Co2TeSeS6 (P21/c), at 300 K
functional: ML-r2SCAN+U
isotopically pure lattice thermal conductivity: 2.45 W/(m K)

CuZnIrO4 (P21/c), (010) surface
functional: an ML model of the study of adsorption in HSE06 (starting from r2SCAN's structures)
adsorption energy of CO by HSE06: -1.23 eV

Hf0.9Lu0.1O1.95 on a GaSb substrate
functional: ML-r2SCAN with hybrid band edges
remark: a learned potential made the glass; this method failed a lab check
electron barrier: 2.34 eV

(100)-oriented holmium surface (Fm-3m)
functional: an ML model of the study of adsorption in HSE06 (starting from r2SCAN+rVV10's structures)
adsorption energy of O by HSE06: -3.57 eV

glassy GaAgSbSe (atomic ratio Ga:Ag:Sb:Se = 16:9:15:60)
functional: ML-r2SCAN+rVV10
remark: a learned potential made the glass
formation energy: -0.32 eV/atom

Y5CuGa4 (P4/mmm)
functional: ML-r²SCAN
energy of formation: -0.55 eV per atom

magnesium zirconate (P-4m2), Sc dopant on a Mg site (Sc_Mg)
functional: ML-HSE06
remark: further charges may be stable
transition level above valence band (+1/0): 4.92 eV

Ti2AuN3 (P63/mcm)
functional: ML-r²SCAN
bulk modulus: 212 GPa